Estimated by a model fitted to DFT

When F-43m ZnSe(110) on Fm-3m HgF2(110) is calculated with ML-r²SCAN+rVV10, the work of separation is 1.44 J/m². We ran ML-r²SCAN+rVV10 on cubic GaP(110) deposited on orthorhombic AlInN<sub>2</sub>(100) [wurtzite (11-20)] and found that its work of separation is 1.13 J/m². We ran ML-r²SCAN+rVV10 on cubic Ba<sub>3</sub>SnO(110) deposited on rhombohedral MgTiO<sub>3</sub>(01-12) (remark: this method failed a lab check: work of separation) and found that its work of separation is 0.86 J/m². We ran ML-r²SCAN+rVV10 on TaN(11-20) (P-6m2) deposited on tetragonal HfSiS(001) and found that its work of separation is 1.64 J/m². When half-Heusler YNiSb(110) deposited on cubic ScAuSn(100) is calculated with ML-r²SCAN+rVV10, the work of separation is 1.95 J/m². When cubic RuAl(100) deposited on monoclinic ZrO<sub>2</sub>(11-1) is calculated with ML-r²SCAN+rVV10 (remark: this method failed a lab check: work of separation), the work of separation is 2.16 J/m². When trigonal TiTe<sub>2</sub>(0001) deposited on rhombohedral RbTmS<sub>2</sub>(0001) is calculated with ML-r²SCAN+rVV10 (remark: this method failed a lab check: work of separation), the work of separation is 0.28 J/m². When cubic BaMoO<sub>3</sub>(110) deposited on tetragonal SrTiN<sub>2</sub>(001) is calculated with ML-r²SCAN+rVV10 (remark: this method failed a lab check: work of separation), the work of separation is 0.82 J/m². We ran ML-r²SCAN+rVV10 on P42/nmc Nb4O5(100) on P-3m1 Ho2O2Se(0001) (remark: this method failed a lab check: work of separation) and found that its work of separation is 2.32 J/m². We ran ML-r²SCAN+rVV10 on L12 HfIr<sub>3</sub>(100) deposited on rhombohedral B<sub>6</sub>P(01-12) (remark: this method failed a lab check: work of separation) and found that its work of separation is 4.52 J/m². When I4/mmm Sr3Ti2O7(001) on Pm-3m ScF3(110) is calculated with ML-r²SCAN+rVV10, the work of separation is 0.96 J/m². When tetragonal ZrAl<sub>3</sub>(001) deposited on orthorhombic PtGe(001) is calculated with ML-r²SCAN+rVV10, the work of separation is 2.54 J/m².